Machine-learning estimates, not calculations

formula & space group & case & theory & result \\
\hline
germanium & - & 1NN complex of Se substituting for Ge with Au on the Ge sublattice & estimated HSE06 & pair binding energy at total charge -1 1.82 eV \\
zinc-blende SiGe & F-43m & Ga on Si's site next to In on Ge's site, an ordered alloy & ML-estimated HSE06 & binding energy (attraction positive) for Ga_Si(-1) + In_Ge(-1) → Ga_Si–In_Ge(-2) -0.54 eV \\
alpha-CaF2 & - & complex of P replacing a Ca atom and substitutional Te on the F sublattice & surrogate HSE06 & binding energy (positive if they attract) (P_Ca(+3) + Te_F(+3) → P_Ca–Te_F(+6)) -0.12 eV \\
alpha-Al2O3 & R-3c & complex of a vacancy on the O site and an extra, interstitial Co atom & ML-HSE06 & binding energy (positive if they attract) (between neutral defects) 1.89 eV \\
In0.5Ga0.5As, with In and Ga in alternate (001) planes (the real alloy is mostly random) & - & Mn_Ga-H_i complex & estimated HSE06 & binding energy of the complex formed via Mn_Ga(-1) + H_i(+1) → Mn_Ga–H_i(0) 0.66 eV \\
cubic In2O3 & - & one Fe atom in place of a host In atom with C on the In sublattice as its nearest neighbour & estimated HSE06 & energy lowering upon pairing, C_In(+2) + Fe_In(+1) → C_In–Fe_In(+3) 0.09 eV \\
InGaZnO4 & P2/m & complex of fluorine substituting for oxygen and niobium replacing a zinc atom, an ordered alloy & surrogate HSE06 & binding energy of the pair in charge state +2 -0.35 eV \\
wurtzite BeO & P63mc & Be on O's site next to Cl on O's site & ML-predicted HSE06 & binding energy evaluated at the valence band's top -1.68 eV \\
rock-salt MgO & - & Y_Mg substitutional defect next to Al substituting for Mg & ML-estimated HSE06 & Fermi-level-dependent binding energy at the valence band's top -0.38 eV \\
BN & F-43m & vacant N site in the first coordination shell of W at a site normally held by B & estimated HSE06 & fixed-charge binding energy for W_B(+3) + v_N(+1) → W_B–v_N(+4) -0.24 eV \\
quartz-type GeO2 & - & first-neighbour pair formed by Na at a site normally held by Ge and a single H interstitial & ML-estimated HSE06 & binding energy of the complex formed via Na_Ge(0) + H_i(+1) → Na_Ge–H_i(+1) 1.75 eV \\
HfZrO4 & Pc & Sc at a Hf site paired with W substituting for Hf, an ordered alloy & ML-estimated HSE06 & binding energy (attraction positive) for Sc_Hf(-1) + W_Hf(-4) → Sc_Hf–W_Hf(-5) -0.37 eV \\
zinc-blende GaAs & - & Sr on the Ga site beside substitutional Si on the As sublattice & ML-predicted HSE06 & stabilization energy of the pair in Si_As(-1) + Sr_Ga(-1) → Si_As–Sr_Ga(-2) -0.55 eV \\
β-Ga2O3 & C2/m & nearest-neighbor pair of Ti on the Ga site and P in place of one Ga atom & ML-HSE06 & binding energy (attraction positive) for P_Ga(0) + Ti_Ga(0) → P_Ga–Ti_Ga(0) 0.11 eV \\
beta-Si3N4 & P63/m & vacancy on the Si sublattice with a single Sr atom replacing Si as its nearest neighbour & ML-estimated HSE06 & binding energy (positive if they attract) (Fermi level at the valence band's top) 3.8 eV \\
hafnon (HfSiO4) & - & substitutional P on the Hf site in the first coordination shell of a single K interstitial & surrogate HSE06 & binding energy for E_F pinned at mid-gap 0.49 eV \\
wurtzite GaN & P63mc & sodium replacing a gallium atom beside carbon substituting for gallium & ML-estimated HSE06 & binding energy (Fermi level at mid-gap) 1.67 eV \\
bixbyite Sc2O3 & - & Be_Sc-Cl_i pair & estimated HSE06 & binding energy for E_F pinned at the conduction band's bottom 0.78 eV \\
hexagonal La2O3 & - & I replacing an O atom paired with an extra, interstitial F atom & ML-HSE06 & equilibrium binding energy at mid-gap 0.68 eV \\
monoclinic HfO2 & - & interstitial F atom as a nearest neighbour of the Te-on-O substitution & surrogate HSE06 & binding energy (positive if they attract) (Te_O(+6) + F_i(-1) → Te_O–F_i(+5)) 2.76 eV \\
wurtzite AlN & P63mc & complex of substitutional lithium on the aluminum sublattice and a phosphorus atom occupying a nitrogen site & ML-estimated HSE06 & complex binding energy, Li_Al(+1) + P_N(+3) → Li_Al–P_N(+4) 5.85 eV \\
4H-SiC & - & O at an interstitial site paired with Se occupying one Si site at nearest-neighbour distance & ML-estimated HSE06 & binding energy of the pair in charge state 0 1.87 eV \\
diamond cubic Si & Fd-3m & interstitial Be with Cl at an interstitial site as its nearest neighbour & surrogate HSE06 & binding energy of the neutral pair 1.14 eV \\
zinc-blende AlAs & - & one C atom in place of a host Al atom as a nearest neighbour of Ta substituting for Al & estimated HSE06 & binding energy (positive if they attract) (C_Al(+1) + Ta_Al(+1) → C_Al–Ta_Al(+2)) -0.07 eV \\